{"formula": "orthorhombic CaNa12Si4O15", "sg": "Cmc2_1, No. 36", "xc": "ML-r2SCAN", "remark": "without LO-TO splitting", "highest optical phonon frequency at Γ [1/cm]": 1008}
{"formula": "single-layer WSSe (S side down)/Y(0001)", "xc": "ML-r2SCAN+rVV10", "rigid work of separation [J/m²]": 2.24}
{"formula": "orthorhombic Hg3Cu8CdGe4S16", "sg": "Pmn2_1, No. 31", "case": "vanadium atom occupying a Ge lattice site, in the growth regime where the defect forms most readily", "xc": "ML-r2SCAN with HSE06 band edges", "remark": "further charges may be stable", "energy of defect formation with the Fermi level at the gap centre [eV]": 0.78}
{"formula": "amorphous As18Sb54Se28", "xc": "ML-r2SCAN+D3", "remark": "a learned potential made the glass", "estimated E_g (without band tails) [eV]": 1.07}
{"formula": "rhombohedral Tl3TeO3F3", "sg": "R3m, No. 160", "xc": "ML-r2SCAN", "electron effective mass [m₀]": 0.86}
{"formula": "orthorhombic InMn2Ti2C2", "sg": "Pmn2_1, No. 31", "xc": "ML-r2SCAN, from the Fermi surface", "mean plasma frequency [eV]": 2.26}
{"formula": "rhombohedral Bi2MgNa4", "sg": "R-3m, No. 166", "case": "temperature: 300", "xc": "ML-r2SCAN", "average lattice thermal conductivity κ_L at room temperature without isotope scattering (Boltzmann transport equation, r2SCAN) [W/m-K]": 0.92}
{"formula": "monoclinic Hf5SrCa4O15", "sg": "C2/m, No. 12", "xc": "ML-HSE06", "high-frequency dielectric constant": 3.76}
{"formula": "GdCuZn2Cr8S16", "sg": "R3m", "xc": "ML-r2SCAN", "electron effective mass [m₀]": 1.06}
{"formula": "triclinic Ga4Sr3Se9", "sg": "P-1, No. 2", "xc": "ML-r2SCAN0", "remark": "without LO-TO splitting", "highest optical phonon frequency at Γ [1/cm]": 300}
{"formula": "CaMgNiPd", "sg": "R3m", "xc": "ML-r2SCAN", "plasma frequency [eV]": 4.61}
{"formula": "orthorhombic titanium dinitride", "sg": "Immm, No. 71", "case": "(0 1 0) face", "xc": "ML-r2SCAN", "work function Φ [eV]": 4.02}